The following values are all machine-learning estimates of the named functional's results, rather than calculations or measurements. Some random noise has been added.

Evaluating the pair dissociation energy (energy needed to split the neutral pair into isolated neutral defects) for the Zn_Ge substitutional defect in the first coordination shell of O occupying one Ge site in SiGe, ordered as zinc blende (the real alloy is random) with surrogate HSE06 gives 1.18 eV.
Within the surrogate HSE06 approximation, the neutral binding energy (referenced to the two isolated neutral defects, positive if pairing is favoured) for silicon with Cr on a host lattice site sitting right next to the Nb interstitial takes the value about 2.6 eV.
[surrogate r2SCAN+rVV10] The interfacial work of separation for In(101)/β-YF3-type YF3(111) with 7.6 O atoms per square nanometre between film and substrate (remark: this method failed a lab check: a work of adhesion's change between two substrates) is 1.10 J/m2.
Evaluating the separation energy per unit area (after relaxation, impurity kept on the side that minimizes the energy) for a layer of In(101) on a substrate of C49-type ZrSi2(001) with F at an areal density of 2.7 nm^-2 sandwiched between them (remark: not checked against measurements) with surrogate r2SCAN gives about 0.97 J/m².
